Estimates, from a fitted model

Columns: ML-estimated bandgap [eV]; ML-estimated shear modulus μ [GPa]; ML-estimated thermal conductivity λ [W/m·K]; ML-estimated polycrystalline bulk modulus [gigapascals]
Cu0.12Li0.88GaO2: 3.04 52 6.1 104
Bi1.9Ga0.1Te2Se: 0.34 19 0.70 39.9
Tb0.96Eu0.04H3O3: 5.45 34 2.93 74
S0.33Se2.67Sb2: 1.18 14 0.82 29.6
RbBrO2F2: 4.86 8.0 0.70 15.0
TbTlS2: 1.98 27 1.30 48.2
AgScSe2: 1.35 24 1.08 61
La2CoO6: 1.16 45 2.45 115
CaGa2Sb2: 0.30 29 3.47 50
BaSMnNbO6: 2.53 40 1.53 75
Sr1.75Ba0.25MgWO6: 3.56 77 2.93 136
Cu2CdGeO3.43Se0.57: 1.66 29 1.63 91
TaTl2In2AgS7: 1.92 15 0.52 31.8
Ge0.74TePb0.26: 0.49 16 0.91 34.0
GaC0.0003N0.9997: 3.37 120 176 207
Tl4Mg(AsSe3)2: 1.37 9 0.341 23.9
CuAl0.36Cr0.64O2 (space group No. 166): 3.16 69 4.50 168
Na2Zn(SiS3)2: 3.72 15 1.39 28.5
RbBi5S6: 0.85 17 0.74 34.4
Ba3Ge0.52Sb2.48Se8: 1.12 16 0.485 31.7
EuP1.96Zn2As0.04: 1.29 44 3.93 66
CeSeCl: 2.10 30 1.35 63
FeV(TeO4)2: 2.09 39 1.96 63
NaGaS2 (space group Pna21): 3.66 14 3.60 36.5